Surrogate-model predictions

zinc-blende ZnSe, Co on interstitial sites in charge state 0 by ML-predicted r2SCAN → migration energy 0.27 eV
germanium, In atom occupying a Ge site beside Co replacing a Ge atom by ML-predicted HSE06 → binding energy at E_F = the valence band's top 0.37 eV
anatase (TiO2), first-neighbour pair formed by Li at a site normally held by Ti and substitutional Si on the Ti site by surrogate HSE06 → complex binding energy, Li_Ti(-3) + Si_Ti(0) → Li_Ti–Si_Ti(-3) 0.33 eV
CuAu-I ordered InGaAs2 [P-4m2], Te_As substitutional defect and a single W atom replacing Ga on neighbouring sites, an ordered alloy by surrogate HSE06 (remark: shallow levels aren't counted) → ε(+2/0) above the valence band maximum 0.58 eV
β-Si3N4, vacancy-assisted As on N sites (with V_N) carrying total charge +3 by ML-estimated r2SCAN → migration enthalpy 3.72 eV
α-Al2O3, P on Al's site next to interstitial Cu by ML-estimated HSE06 → binding energy of the complex formed via P_Al(0) + Cu_i(+1) → P_Al–Cu_i(+1) 1.24 eV
GaAs, interstitially diffusing Bi in the +3 charge state, zinc-blende by estimated r2SCAN → migration barrier 1.49 eV
bixbyite In2O3, one P atom in place of a host In atom as a nearest neighbour of the Cl-on-O substitution by estimated HSE06 → binding energy when E_F lies at mid-gap -0.42 eV
α-quartz SiO2, nearest-neighbor pair of substitutional Sn on the Si sublattice and Na replacing a Si atom by ML-predicted HSE06 → binding energy of the complex formed via Na_Si(+1) + Sn_Si(0) → Na_Si–Sn_Si(+1) 0.95 eV
wurtzite GaN, Ga at an interstitial site as a nearest neighbour of an interstitial Li atom by ML-estimated HSE06 (remark: shallow levels aren't counted) → transition level above valence band (+2/0) 2.95 eV
tetragonal SrTiO3, La on Ti's site next to Sn on Sr's site by surrogate HSE06 → association energy for La_Ti(-1) + Sn_Sr(+2) → La_Ti–Sn_Sr(+1) 0.33 eV
cubic GaP, Te at a site normally held by P and an interstitial Na atom on neighbouring sites by ML-estimated HSE06 → association energy for Te_P(+1) + Na_i(+1) + 2 e⁻ → Te_P–Na_i(0) -0.19 eV
C-type Y2O3, complex of substitutional Ca on the Y sublattice and a Fe interstitial by ML-estimated HSE06 → stabilization energy of the pair in Ca_Y(-1) + Fe_i(+3) → Ca_Y–Fe_i(+2) 1.3 eV
wurtzite AlN, Cd occupying one Al site adjacent to a single W atom replacing Al by ML-HSE06 → charge-conserving binding energy for Cd_Al(-1) + W_Al(+3) → Cd_Al–W_Al(+2) 1.55 eV
HfSiO4 [I41/amd], diffusing W interstitials in charge state +1, zircon-type by estimated r2SCAN → migration barrier 1.33 eV
monoclinic ZrO2, Li on Zr's site next to Mg on Zr's site by ML-estimated HSE06 → binding energy of the complex formed via Li_Zr(-1) + Mg_Zr(0) → Li_Zr–Mg_Zr(-1) 1.16 eV
silicon, nearest-neighbour pair of a single As atom replacing Si and Cl on the Si sublattice by estimated HSE06 (remark: shallow levels aren't counted) → +2/+1 level relative to the VBM 0.49 eV
bulk hexagonal BN, first-neighbour pair formed by Cl at a site normally held by N and a single Mo atom replacing B by surrogate HSE06 → association energy for Cl_N(+2) + Mo_B(+2) → Cl_N–Mo_B(+4) -1.93 eV
cubic diamond (C), extra, interstitial F atom beside a C interstitial by estimated HSE06 → E_B (neutral) 3.95 eV
wurtzite BeO [P63mc], complex of La substituting for Be and interstitial H at nearest-neighbour separation by surrogate HSE06 → fixed-charge binding energy (q = +2) -0.27 eV
2H-MoS2, vacant Mo site next to an O_i interstitial by ML-HSE06 → complex binding energy for total charge -2 0.76 eV
rutile SnO2, C-on-O substitution as a nearest neighbour of F on the O sublattice by ML-predicted HSE06 (remark: shallow levels aren't counted) → transition level above valence band (+5/+3) 1.11 eV
rhombohedral YOF, interstitial Ta atom, q = +5 by surrogate r2SCAN → diffusion barrier 2.37 eV
fluorite CeO2, nearest-neighbor pair of a Zn_Ce substitution and a N atom occupying an O site by estimated HSE06 (remark: shallow levels aren't counted) → position of the +3/+2 level above the VBM 1.64 eV
3C-SiC, nearest-neighbor pair of a Zn atom occupying a C site and Be replacing a Si atom by estimated HSE06 (remark: shallow levels aren't counted) → transition level above valence band (+1/0) 0.49 eV
HfO2 [Pca21], P_O with a neighbouring V_O [+1], polar orthorhombic by ML-HSE06 → hopping barrier for long-range diffusion 1.71 eV
quartz-type GeO2, Al on Ge's site next to Sc on Ge's site by ML-HSE06 (remark: shallow levels aren't counted) → energy of the +1/0 transition above the valence band top 1.16 eV
zinc-blende AlAs, F substituting for As and an interstitial F atom on neighbouring sites by surrogate HSE06 → binding energy at E_F = mid-gap 2.37 eV
InGaZnO4 [P2/m], one Zn atom in place of a host In atom and a single Ta atom replacing Ga side by side, an ordered alloy by surrogate HSE06 → binding energy evaluated at the conduction band's bottom 0.73 eV
2H-WSe2 [P63/mmc], As_Se-Ni_i pair by estimated HSE06 (remark: shallow levels aren't counted) → transition level above valence band (+1/0) 0.11 eV
SnO, interstitial Ti atom in charge state 0, tetragonal by estimated r2SCAN → migration barrier 0.96 eV
hexagonal La2O3, 1NN complex of Ga occupying one La site with a vacancy on the La sublattice by surrogate HSE06 → charge-conserving binding energy for Ga_La(0) + v_La(-3) → Ga_La–v_La(-3) 0.29 eV